Surrogate-model predictions

With ML-estimated r2SCAN+rVV10, we obtain for Fd-3m LaRh₂(100) on a Fm-3m YSe(100) substrate a work of separation of 2.03 J/m². Calculations on Pnma Ru₂Si(100) on a Fd-3m ZrW₂(110) substrate with ML-estimated r2SCAN+rVV10 yield a work of separation of 6.27 J/m². With ML-estimated r2SCAN+rVV10, we obtain for P6₃/mmc Ti₂GaN(0001) on an I4/mmm Pr₂O₂Te(101) substrate (remark: this method failed a lab check: work of separation) a work of separation of 1.62 J/m². With ML-estimated r2SCAN+rVV10, we obtain for P-6m2 NbN(10-12) on Fm-3m Rh(100) a work of separation of 5.15 J/m². Calculations on P6/mmm NbAu₂(10-11) on a P4/mmm TiAl(110) substrate with ML-estimated r2SCAN+rVV10 yield a work of separation of 3.4 J/m². With ML-estimated r2SCAN+rVV10, we obtain for F-43m ZnS(100) on a P4₃2₁2 SiO₂(001) substrate a work of separation of 2.34 J/m². Calculations on F-43m TiPtGe(110) on a F-43m CdSe(110) substrate with ML-estimated r2SCAN+rVV10 yield a work of separation of 1.87 J/m². With ML-estimated r2SCAN+rVV10, we obtain for P6₃/mmc Ti₃Al(20-21) on an I4/mmm ZrH₂(101) substrate a work of separation of 2.82 J/m². With ML-estimated r2SCAN+rVV10, we obtain for R-3m SnSb2Te4(0001) on P-3m1 SrMg2As2(0001) a work of separation of 0.55 J/m². With ML-estimated r2SCAN+rVV10, we obtain for Pnma ZrGe(001) on a Pbam Y₄C₅(010) substrate a work of separation of 2.55 J/m². With ML-estimated r2SCAN+rVV10, we obtain for R-3c LaCuO₃(01-12) on a P4₂/mnm IrO₂(100) substrate a work of separation of 2.47 J/m². Calculations on P6₃/mmc Nb₄AlC₃(0001) on a Cmcm BaPdS₂(110) substrate with ML-estimated r2SCAN+rVV10 (remark: this method failed a lab check: work of separation) yield a work of separation of 2.58 J/m². With ML-estimated r2SCAN+rVV10, we obtain for R32 Ni3Se2(01-12) on P4/mmm TiAlN2(001) [rock salt (100)] a work of separation of 1.18 J/m². With ML-estimated r2SCAN+rVV10, we obtain for I4/mcm Mo₅Si₃(110) on a F-43m Li₂AgSb(110) substrate (remark: this method failed a lab check: work of separation) a work of separation of 1.94 J/m². With ML-estimated r2SCAN+rVV10, we obtain for P2₁/c Ag₂SiS₃(10-1) on a R-3m Th₃N₄(0001) substrate a work of separation of 0.65 J/m². Calculations on P6₃/mcm Hf₅Al₃N(10-10) on a Pnma LaLuO₃(100) substrate with ML-estimated r2SCAN+rVV10 (remark: this method failed a lab check: work of separation) yield a work of separation of 2.03 J/m². Calculations on P4₂/mnm CrO₂(100) on a P-6m2 WN(0001) substrate with ML-estimated r2SCAN+rVV10 yield a work of separation of 3.27 J/m². Calculations on P6₃/mmc Ru(10-10) on a P6/mmm ScB₂(0001) substrate with ML-estimated r2SCAN+rVV10 yield a work of separation of 5.83 J/m². With ML-estimated r2SCAN+rVV10, we obtain for C2/m Ni₃Sn₄(100) on a P4₂/mnm IrO₂(110) substrate a work of separation of 2.44 J/m². Calculations on P4/mbm Hf₃Si₂(110) on an Immm Sr₂PdO₃(001) substrate with ML-estimated r2SCAN+rVV10 (remark: this method failed a lab check: work of separation) yield a work of separation of 2.12 J/m². Calculations on P6/mmm SrAg₅(11-21) on an I4/mcm Nb₅Ge₃(110) substrate with ML-estimated r2SCAN+rVV10 yield a work of separation of 2.38 J/m². Calculations on Pnma LaInO₃(100) on a P6₃/m PrBr₃(10-10) substrate with ML-estimated r2SCAN+rVV10 yield a work of separation of 0.54 J/m². Calculations on P-3m1 Ag₂F(01-11) on a Fdd2 Y₃Ge₅(001) substrate with ML-estimated r2SCAN+rVV10 yield a work of separation of 1.71 J/m². Calculations on P4/nmm LaCuOS(001) on Pnma Na2S5(001) with ML-estimated r2SCAN+rVV10 yield a work of separation of 0.96 J/m².